# Surrogate-model predictions for real and hypothetical materials

With ML-r2SCAN+rVV10 with HSE06 band edges, we obtain for quartz-structured GeO2 (0001) with a W (110) overlayer an n-SBH of 0.83 eV.
Calculations on corundum-structured Al2O3 (0001) with a Tl (0001) overlayer with ML-r2SCAN+rVV10 with HSE06 band edges yield an n-SBH of 4.79 eV.
Calculations on B2O3 (01−11) with a Pt3Sn (111) overlayer with ML-r2SCAN+rVV10 with HSE06 band edges yield an n-SBH of 3.78 eV.
With ML-r2SCAN+rVV10 with HSE06 band edges, we obtain for LaScO3 (001) with a Fe (110) overlayer an n-SBH of 1.89 eV.
Calculations on La2SiO5 (100) with a Cd (0001) overlayer with ML-r2SCAN+rVV10 with HSE06 band edges yield an n-SBH of 2.55 eV.
Calculations on LiTaO3 (11−20) with a Pt3Sn (111) overlayer with ML-r2SCAN+rVV10 with HSE06 band edges yield an n-SBH of 1.82 eV.
With ML-r2SCAN+rVV10 with HSE06 band edges, we obtain for InTaO4 (010) with an Ir (111) overlayer an n-SBH of 2.03 eV.
Calculations on Mo(110) on BaO(001) (rock salt structure) with ML-r2SCAN+rVV10 with HSE06 band edges yield an n-SBH of 0.49 eV.
With ML-r2SCAN+rVV10 with HSE06 band edges, we obtain for CaTiO3 (100) with a Tl (0001) overlayer an n-SBH of 0.19 eV.
Calculations on diamond-structured C (001) with a Ni (001) overlayer with ML-r2SCAN+rVV10 with HSE06 band edges yield an n-SBH of 4.38 eV.
With ML-r2SCAN+rVV10 with HSE06 band edges, we obtain for Al2SiO5 (001) with a Cu (111) overlayer an n-SBH of 3.66 eV.
With ML-r2SCAN+rVV10 with HSE06 band edges, we obtain for Zr(0001) on LaScO3(010) (orthorhombic perovskite structure) an n-SBH of 1.85 eV.
With ML-r2SCAN+rVV10 with HSE06 band edges, we obtain for Y2SiO5 (−111) with a Ca (001) overlayer an n-SBH of 1.52 eV.
Calculations on ZnO (11−20) with a Sb (0001) overlayer with ML-r2SCAN+rVV10 with HSE06 band edges yield an n-SBH of 0.47 eV.
Calculations on ZnWO4 (010) with a Pt (001) overlayer with ML-r2SCAN+rVV10 with HSE06 band edges yield an n-SBH of 1.19 eV.
Calculations on RuAl(110) on Na2O(111) (antifluorite structure) with ML-r2SCAN+rVV10 with HSE06 band edges yield an n-SBH of 2.46 eV.